Neural-network predictions.

| compound | symmetry | system | method | remark | result |
|---|---|---|---|---|---|
| Tl2SnO2 (thallium tin oxide) | C2/c, monoclinic | - | ML-r²SCAN | - | estimated band gap 0.37 eV |
| Ba2Te3 (barium telluride) | P-1, triclinic | neutral Te-site vacancy, Te-rich regime | ML-r2SCAN+rVV10 | - | formation energy 0.74 eV |
| NiSF8 | I4/m, tetragonal | - | ML-r2SCAN+D4 | - | formation energy -1.91 eV per atom |
| Ba-Y compound Ba3Y7 | C2/m, monoclinic | - | ML-r²SCAN | - | formation energy 0.12 eV per atom |
| Eu-Cu-In compound EuCuIn4 | Cmcm, orthorhombic | (112) surface plane | ML-r²SCAN | - | work function 3.91 eV |
| Li (lithium metal) | Pm-3n, cubic | dilute Pt solute | ML-r²SCAN | - | heat of solution from its element -2.04 eV |
| BaAsF10Sc | Pnma, orthorhombic | (101) surface plane | ML-r²SCAN | - | surface energy 0.29 J/m² |
| Ti-Au-Zn compound TiAu2Zn | Fm-3m, cubic | neutral Zn-site vacancy, Zn-rich regime | ML-r²SCAN | - | formation energy 1.09 eV |
| Ba3MgSb2O9 | P63/mmc | Mg vacancy | ML-HSE06 | further charges may be stable | transition level above valence band (+1/0) 0.74 eV |
| Ti2Ge5Mo3Pd2 | P4/mmm, tetragonal | - | ML-r²SCAN | - | formation energy -0.33 eV per atom |
| amorphous P-Mg-O (cation ratio P:Mg = 69:31) | - | - | ML-r2SCAN+rVV10 | a learned potential made the glass | density 2.62 g/cm³ |
| La5Be4P (lanthanum beryllium phosphide) | Cmmm, orthorhombic | (010) surface plane | ML-RPBE | - | adsorption energy of H by RPBE -0.62 eV |